Estimates for ideal, clean interfaces

R3̄m PdCoO₂(0001)/P4/nmm BiOBr(001) stack / estimated r2SCAN+rVV10 (remark: this method failed a lab check: work of separation) / W_sep: 1.22 J/m²